Machine-learning estimates, not calculations

| compound | case | method | binding energy for all-neutral constituents [eV] |
|---|---|---|---|
| monoclinic ZrO2 | indium replacing a zirconium atom beside substitutional germanium on the zirconium sublattice | ML-predicted HSE06 | 0.47 |